* Fe$_4$TeS$_3$ (No. 38): ML-r2SCAN+rVV10 (remark: without LO-TO splitting) top zone-centre optical mode 348 cm^-1